cubic HoHg(110) on top of cubic BAs(110), lattice match 3; ML-r²SCAN+rVV10 with HSE06 band edges (remark: this method failed a lab check; 4f levels left out); electron barrier: 1.36 eV
tetragonal MnIr(112) on top of rhombohedral Ga7Te10(01-12); ML-r²SCAN+rVV10 with HSE06 band edges (remark: this method failed a lab check); electron barrier: 0.97 eV
cubic ScRh3(100) on top of hexagonal BN(0001); ML-r²SCAN+rVV10 with HSE06 band edges (remark: this method failed a lab check); electron barrier: 2.41 eV
cubic Al(110) on top of tetragonal Cu2HgGeS4(110); ML-r²SCAN+rVV10 with HSE06 band edges (remark: this method failed a lab check); electron barrier: 0.26 eV
P63/mmc Zr(10-10) on P21/c LaVO4(010); ML-r²SCAN+rVV10 with HSE06 band edges (remark: this method failed a lab check); electron barrier: 0.58 eV
cubic ScAs(100) on top of cubic BAs(110); ML-r²SCAN+rVV10 with HSE06 band edges (remark: this method failed a lab check); electron barrier: 1.28 eV
cubic Au(100) on top of BaGeN2(001) (I-42d); ML-r²SCAN+rVV10 with HSE06 band edges (remark: this method failed a lab check); electron barrier: 2.45 eV
cubic GdSb(100) on top of SnSe(100) (Pnma); ML-r²SCAN+rVV10 with HSE06 band edges (remark: this method failed a lab check; 4f levels left out); electron barrier: 0.39 eV